Estimates for ideal, clean interfaces

cubic FeRh(100)/tetragonal MnPd(110) was studied in ML-r2SCAN+rVV10, where its work of separation W_sep equals 3.43 J m-2.
cubic SrHg(100)/tetragonal CuAu(110) was studied in ML-r2SCAN+rVV10, where its work of separation W_sep equals 2.21 J m-2.
Within ML-r2SCAN+rVV10, tetragonal Fe2B(001)/hexagonal CrSb(0001) is found to have a work of separation W_sep of 3.61 J m-2.
P4/mcc TaTe4(100) on Fd-3m LiGa(100) was studied in ML-r2SCAN+rVV10, where its work of separation W_sep equals 1.03 J m-2.
Within ML-r2SCAN+rVV10, Fm-3m ScSb(100) on Pm-3m SrTl(111) is found to have a work of separation W_sep of 1.04 J m-2.
Within ML-r2SCAN+rVV10, cubic YMg(100)/cubic SrPd2(100) is found to have a work of separation W_sep of 2.77 J m-2.
P63/mmc Mg(10-11) on P-6m2 GaSe(0001) was studied in ML-r2SCAN+rVV10 (remark: this method failed a lab check: work of separation), where its work of separation W_sep equals 0.33 J m-2.
Within ML-r2SCAN+rVV10, cubic TiIr3(100)/orthorhombic PbBr2(001) (remark: this method failed a lab check: work of separation) is found to have a work of separation W_sep of 1.47 J m-2.
Fm-3m RbI(110) on Fm-3m Cs2SnCl6(110) was studied in ML-r2SCAN+rVV10, where its work of separation W_sep equals 0.27 J m-2.
Within ML-r2SCAN+rVV10, rutile IrO2(110)/tetragonal MoO2(001) is found to have a work of separation W_sep of 1.88 J m-2.
Within ML-r2SCAN+rVV10, A15 Nb3Te(100)/rhombohedral PdCoO2(0001) is found to have a work of separation W_sep of 4.8 J m-2.
Within ML-r2SCAN+rVV10, hexagonal Be(10-10)/orthorhombic MgB4(100) (remark: this method failed a lab check: work of separation) is found to have a work of separation W_sep of 2.46 J m-2.
Within ML-r2SCAN+rVV10, the CuAu(101)/LiYF4(112) interface (remark: this method failed a lab check: a work of adhesion's change between two substrates) is found to have a work of separation W_sep of 0.44 J m-2.
Within ML-r2SCAN+rVV10, CrB-type NiB(111)/cubic YH2(110) is found to have a work of separation W_sep of 2.22 J m-2.
Within ML-r2SCAN+rVV10, Cccm SrGa2Te4(010) on P63/mmc Zr2N2S(0001) is found to have a work of separation W_sep of 0.44 J m-2.
Within ML-r2SCAN+rVV10, hexagonal YGa2(10-11)/rhombohedral RbLuSe2(0001) (remark: this method failed a lab check: work of separation) is found to have a work of separation W_sep of 0.33 J m-2.
Within ML-r2SCAN+rVV10, NaTl-type LiGa(110)/orthorhombic KCuO2(110) (remark: this method failed a lab check: work of separation) is found to have a work of separation W_sep of 1.49 J m-2.
Within ML-r2SCAN+rVV10, tetragonal Ba2OTe(001)/monoclinic HfO2(10-1) is found to have a work of separation W_sep of 0.83 J m-2.
orthorhombic Ru5Si3(110)/face-centered cubic Ni(111) was studied in ML-r2SCAN+rVV10, where its work of separation W_sep equals 4.06 J m-2.
orthorhombic ScSi(010)/γ′-Cu3Al(100) was studied in ML-r2SCAN+rVV10, where its work of separation W_sep equals 2.28 J m-2.
Within ML-r2SCAN+rVV10, cubic YH2(111)/hexagonal Hf(10-10) is found to have a work of separation W_sep of 2.3 J m-2.
cubic ZrN(100)/rhombohedral SmSI(0001) was studied in ML-r2SCAN+rVV10 (remark: this method failed a lab check: work of separation), where its work of separation W_sep equals 0.63 J m-2.
Within ML-r2SCAN+rVV10, tetragonal Mo2B(101)/tetragonal WB(001) is found to have a work of separation W_sep of 4.7 J m-2.
C15 NdMg2(100)/rock-salt TbAs(100) was studied in ML-r2SCAN+rVV10, where its work of separation W_sep equals 1.92 J m-2.